# Properties predicted by machine learning

Calculations on LaAl0.25Sc0.75O3/NaSbO3 on GdScO3(001) with an ML model of a dielectric-dependent hybrid+SOC (remark: this method failed a lab check) yield a conduction band discontinuity ΔEc (positive if higher in NaSbO₃) of -3.89 eV.

Calculations on B-doped hcp-Co at 600 K with ML-r2SCAN yield a Gibbs energy of GB segregation of -1.31 eV.

Calculations on amorphous Ta74Y21Al5 oxide with ML-r2SCAN (remark: a learned potential made the glass) yield a low-frequency dielectric constant of 17.9.

Calculations on Sr₃Zr₃Sb₆Pd₂ [P3₂21] with ML-r²SCAN+rVV10 yield a plasma energy of 1.78 eV.

With ML-r2SCAN, we obtain for BaLa₃Sn₁₃GeAu₂ [P4/nmm] a plasma energy of 4.06 eV.

With ML-r2SCAN, we obtain for the Sn_Zn–Zn_Sn double antisite in Na₂ZnSn [P6₃/mmc] (charge: 0) a formation energy of a close antisite pair of 1.06 eV.

With ML-r2SCAN, we obtain for amorphous Fe52B19W20Nb9 (remark: a learned potential made the glass) a formation energy relative to the pure elements of 0.12 eV/atom.

Calculations on a (112) slab of NbCo₄Zn₄ [I4/mmm] with ML-r2SCAN yield an E_vac − EF of 4.29 eV.

Calculations on Zr₅Pb₃Sn [P1] with ML-r2SCAN yield an estimated band gap of 0.00 eV.

With ML-r2SCAN, we obtain for a-Ta₀.₆₇Cu₀.₂₄Ti₀.₀₉ (remark: a learned potential made the glass) a formation energy relative to the pure elements of 0.18 eV/atom.

Calculations on the LaRh₂/AlN(101̄0) interface with ML-r2SCAN yield an interfacial energy σ of 1.70 J/m2.

Calculations on Sr₃ThS₇ [Imm2] with ML-HSE06 yield an estimated band gap of 2.65 eV.

With ML-r²SCAN with hybrid band edges, we obtain for amorphous Si0.8Ti0.2O1.9 on Si (remark: a learned potential made the glass; this method failed a lab check) a conduction band discontinuity (Si₀.₈Ti₀.₂O₁.₉ minus Si) of 1.74 eV.

Calculations on the Fᵢ defect in NaLiAlF₅ [C2/c] with ML-r²SCAN with HSE06 band edges (remark: further charges may be stable) yield an acceptor level (0/−1) above Ev of 3.24 eV.

With ML-r²SCAN+rVV10 with HSE06 band edges, we obtain for the V(110)/1L ZrSe₂ contact (remark: this method failed a lab check) an electron Schottky barrier of 0.38 eV.

With ML-HSE06+SOC, we obtain for the junction between Si₀.₈₁₂₅Ge₀.₁₈₇₅ and Si₀.₁₅₆₂₅Ge₀.₈₄₃₇₅ grown on Si₀.₈₇₅Ge₀.₁₂₅(110) (remark: this method failed a lab check) a valence band discontinuity ΔEv (positive if higher in Si₀.₈₁₂₅Ge₀.₁₈₇₅) of -0.70 eV.

With ML-r2SCAN, we obtain for Rb₅Ti₁₂N₂O₂₁ [I4̄m2] (remark: without LO-TO splitting) a top zone-centre optical mode of 879 cm^-1.

With ML-r²SCAN with hybrid band edges, we obtain for a Hf₀.₈Sr₀.₂O₁.₁N₀.₄₇ gate dielectric on 1L WS₂ (remark: a learned potential made the glass; this method failed a lab check) a conduction band discontinuity (Hf₀.₈Sr₀.₂O₁.₁N₀.₄₇ minus WS₂) of 2.38 eV.

Calculations on a HoTl(100) [Pm3̄m]/CuScS₂(112̄0) [P3m1] Schottky contact with ML-r²SCAN+rVV10 with HSE06 band edges (remark: this method failed a lab check; 4f levels left out) yield an electron Schottky barrier of 0.39 eV.

Calculations on a neutral Ca vacancy in Ca2Au2Sb [Fdd2] (Ca-rich) with ML-r2SCAN yield a formation enthalpy of 2.46 eV.

With ML-r2SCAN, we obtain for Sr12Ga2TcH22 [P4/mmm] an electrical resistivity at 300 K of 68 uOhm cm.

Calculations on PdGaF₇ [Cmcm] with ML-r²SCAN+rVV10 yield an estimated band gap of 1.07 eV.

With ML-r²SCAN+rVV10 with HSE06 band edges, we obtain for a NbP(101) [I4₁md]/GaSb(110) [F4̄3m] Schottky contact (remark: this method failed a lab check) an electron Schottky barrier of 0.39 eV.

With ML-r2SCAN, we obtain for Mg₄TlSi₂BiO₁₂ [Cc] an ε_elec from r2SCAN of 3.84.